# Values estimated by a neural network for real and hypothetical materials (not simulated directly)

Q: What does ML-hybrid DFT (HSE06) give for Li2Cs2SnTe4 (space group Fmm2)?
A: The estimated minimum direct band gap is 1.81 eV.

Task: estimate the ML-hybrid DFT (HSE06) result for CsAgZnCl4 (space group P2_1/m).
Answer: estimated minimum direct band gap 4.59 eV

Q: What does ML-hybrid DFT (HSE06) give for FeTi6SbO16 (space group Pna2_1)?
A: The estimated minimum direct band gap is 3.55 eV.

Q: What does ML-hybrid DFT (HSE06) give for GdY(AsO4)2 (space group I-4m2)?
A: The estimated minimum direct band gap is 6.08 eV.

Q: What does ML-r²SCAN+U give for LiCr5Si8O24 (space group P-1)?
A: The estimated minimum direct band gap is 2.45 eV.

Task: estimate the ML-DFT (r2SCAN) result for Hg3As2O2S6 (space group P-3m1).
Answer: estimated minimum direct band gap 1.62 eV

Q: What does ML-r²SCAN+rVV10 give for C12H20N2O (space group P2_1)?
A: The estimated minimum direct band gap is 4.17 eV.

Task: estimate the ML-hybrid DFT (HSE06) result for Na2Li3Tl2Ag3F30 (space group P1).
Answer: estimated minimum direct band gap 2.54 eV